Rough figures, taken from calculations and perturbed at random

Calculations on interstitial Sn diffusion in 3C-silicon carbide (doubly positive) with approximate r²SCAN (remark: The final single points moved r2SCAN's barrier by +0.29 eV, so it depends on the k-points, or on which electronic state a run finds; In r2SCAN another form that isn't compact lies up to 0.3 eV below the one that the barrier counts from; At the lowest form or the saddle a carrier is only weakly bound, and spreads over much of the supercell; At the highest saddle the closed shell isn't the lowest electronic state) yield a migration barrier (in all three dimensions) of 3.84 eV.